# Neural-network predictions for known or invented materials

We ran ML-DFT (r2SCAN) on double perovskite Rb2NaInF6 and found that its hole mass is 7.1 m_e.

When SrMg5In7 (No. 44) is calculated with ML-DFT (r2SCAN), the plasma frequency is 5.23 eV.

When Ag2SrSnTe2S2 (No. 5) (temperature: 300) is calculated with ML-DFT (r2SCAN), the mean lattice thermal conductivity with one isotope of each element at 300 K by the Boltzmann equation in r2SCAN is 0.37 W/(m K).

When MoZnAu2 (No. 139) is calculated with ML-DFT (r2SCAN), the resistivity at 300 K is 18.9 μΩ cm.

We ran ML-r2SCAN+rVV10 on amorphous Ge0.24Si0.27Te0.49 (remark: a learned potential made the glass) and found that its Young's modulus is 28.8 GPa.

We ran ML-HSE06 + spin-orbit coupling on the junction between Ge1−xSnx (x = 0.125) and In0.25Al0.6875Ga0.0625P, coherently strained to (110)-oriented Sn (remark: this method failed a lab check) and found that its hole barrier from the first layer into the second is 1.13 eV.

When Ag4Au4Sb (No. 139) is calculated with ML-DFT (r2SCAN), the formation energy is 0.01 eV/atom.

We ran ML-RPBE on the (1 1 -2) Y3Mn3Ir4Pd surface (No. 12) and found that its adsorption energy of N by RPBE is -0.82 eV.

When Ta2C/GaAs(001) is calculated with ML-r2SCAN with HSE06 band edges (remark: this method failed a lab check), the electron barrier is 0.48 eV.

We ran ML-hybrid DFT (HSE06) on Mg4Zn2PbSn (Pmmn) and found that its estimated band gap is 0.00 eV.

When Zr3Si on amorphous ZrO2 is calculated with ML-DFT (r2SCAN) (remark: a learned potential made the glass; this method failed a lab check), the effective work function is 3.69 eV.

We ran ML-DFT (r2SCAN) on the (10-14) ThTi12Ge2SO2 surface (No. 166) and found that its surface energy is 1.92 J/m2.

When the (001) surface of As2SbS2 (C2/m) is calculated with ML-DFT (r2SCAN), the surface energy is 0.10 J/m2.

When amorphous Ca0.55La0.33Nb0.12O1.34 is calculated with ML-r2SCAN with HSE06's shift (remark: a learned potential made the glass; this method failed a lab check), the estimated Tauc gap is 4.55 eV.

We ran ML-r2SCAN+rVV10 on V_{W}⁰ in WHfS4 (No. 35) (μ_W at the W-rich limit) and found that its formation energy is 6.20 eV.

We ran ML-DFT (r2SCAN) on Cs3PaF8 (No. 65) and found that its formation energy is -3.65 eV/atom.

We ran ML-DFT (r2SCAN) on AuScCr4S8 (No. 216) and found that its electron effective mass is 0.92 m_e.

When TiPt8/Si(111) is calculated with ML-r2SCAN with HSE06 band edges (remark: this method failed a lab check), the electron barrier is 0.69 eV.

We ran ML-r2SCAN+rVV10 on amorphous Al0.76Si0.17Hf0.07O1.62 (remark: a learned potential made the glass) and found that its Young's modulus is 140 GPa.

When AgK2F11 (I4/mcm) is calculated with ML-DFT (r2SCAN), the hole mass is 8.4 m_e.

We ran ML-DFT (r2SCAN) on H and C on each other's sites in C10H13NO5 (P-1) (charge: 0) and found that its energy to exchange two nearby atoms is 0.70 eV.

We ran ML-r2SCAN+rVV10 with HSE06 band edges on a GeO2(100) [P42/mnm]/BaO2(001) [I4/mmm] junction and found that its valence offset (film less substrate) is -2.99 eV.

When KTlMgF4 (No. 107) is calculated with ML-hybrid DFT (HSE06), the electronic permittivity is 2.62.

We ran ML-DFT (r2SCAN) on the (111) surface of Sb4AgO7 (C2/m) and found that its ionization potential is 5.17 eV.

When a Ta(110) [Im-3m]/Ni3Se2(10-11) [R32] junction is calculated with ML-r2SCAN+rVV10 (remark: this method failed a lab check), the work of separation is 3.25 J/m².

When Mg7Si2Sb2 (R-3m) is calculated with ML-r2SCAN+rVV10, the bulk modulus is 50.8 GPa.

We ran ML-r2SCAN+U and HSE06 on TlCuAgBiO4 (No. 4) and found that its static dielectric constant is 16.2.

When the (0 0 1) YCu8Al4 surface (No. 139) is calculated with ML-DFT (r2SCAN), the surface energy is 1.64 J/m2.

We ran ML-hybrid DFT (HSE06) on LiAgZnSiO4 (No. 82) and found that its estimated band gap is 2.97 eV.

We ran ML-DFT (r2SCAN) on Li2Cr2O7·2H2O (Cc) and found that its formation energy is -1.67 eV/atom.

When Cr5InO4 (No. 87) is calculated with ML-r2SCAN+rVV10, the plasma frequency is 2.51 eV.

When ReNb2O6 (No. 60) is calculated with ML-DFT (r2SCAN), the estimated band gap is 0.30 eV.